Wherever a method is named below, the value is a machine-learned estimate of what it would give, not a calculation or measurement. Some random noise has been added.

Modelling a cluster of three Bi and one C substituted next to a vacancy in Si (remark: all defects neutral) with surrogate HSE06, one finds that the overall binding energy is 6.1 eV.
Surrogate HSE06 predicts the neutral-state binding energy for Pt at an interstitial site paired with an extra F atom between lattice sites at nearest-neighbour distance in Ge to be 1.13 eV.
The table lists the surrogate HSE06 association energy (energy released on pairing, with all species neutral) for the nearest-neighbour pair of a single Pt atom replacing Si and the S_C substitutional defect in 3C-SiC as 3.25 eV.
Method: surrogate HSE06; property: neutral binding energy (referenced to the two isolated neutral defects, positive if pairing is favoured); structure: one S atom in place of a host As atom and O at a site normally held by As in adjacent positions in the AlAs lattice; value: about 0.7 eV.
If surrogate r2SCAN is used for TiN(001) on fluorite-type ThO2(111) with 6.3e14 atoms/cm² of B where the two meet (remark: not checked against measurements), the resulting work of adhesion (energy per area to part the interface into relaxed surfaces, leaving the impurity where the energy is lower) is 0.7 J/m2.
Surrogate r2SCAN | Se occupying one Si site at the plane of contact between Nb3Ge and SiGe(110) (remark: an idealized interface) | best-site segregation energy | -2.59 eV
If you need the work of separation for a film of In(101) on La-ended La2SiO5(010) (X1 oxyorthosilicate structure) with an amount of Cl equivalent to 2/3 ML at the interface (remark: not checked against measurements), surrogate r2SCAN gives about 0.9 J/m2.
In this work, the neutral-state binding energy for AlN (P63mc) in which a vacancy on the N sublattice has captured interstitial vanadium at the surrogate HSE06 level is 3.00 eV.
Surrogate HSE06 predicts the binding energy (separated minus paired, all defects neutral) for a pair of adjacent defects in SiGe, ordered as zinc blende (the real alloy is random) comprising Ni substituting for Si and a single vanadium atom replacing Ge to be 1.9 eV.
The predicted defect-pair binding energy (all species neutral, positive for attraction) for the Co_Si substitutional defect next to the Ge monovacancy in SiGe, ordered as zinc blende (the real alloy is random), using surrogate HSE06, is 1.6 eV.
The surrogate HSE06 functional places the neutral complex binding energy for the nearest-neighbour configuration of the F_i defect and Mg on the Si sublattice in α-quartz SiO2 at about 2.02 eV.
Note on the S interstitial at the interface of Si(110) with an overlayer of Al (remark: an idealized interface): solute segregation energy (energy with the dopant at its preferred interface site less that with it in the semiconductor) with surrogate r2SCAN is -3.4 eV.
The surrogate HSE06 value of the binding energy (energy released when two neutral defects form a neutral pair) for the 1NN complex of Be substituting for Ge with a single Sn atom replacing Si in SiGe (F-43m) is 0.14 eV.
Within surrogate HSE06, the defect-pair binding energy (all species neutral, positive for attraction) for a complex of a single Na interstitial and a single Si atom replacing O at nearest-neighbour separation in SrTiO3 (I4/mcm) comes to about 1.3 eV.
Density functional theory with surrogate HSE06 puts the interstitial binding energy (relative to the existing neutral cluster and a distant neutral interstitial, positive if bound) for an extra S atom between lattice sites held at a vacant site bordered by one Al in substitutional positions in silicon at 5.6 eV.
The surrogate r2SCAN number for the bulk-to-interface segregation energy of Sc2Pt on Si(110) with Sb substituting for Si at the interface (remark: an idealized interface) is about -1.3 eV.
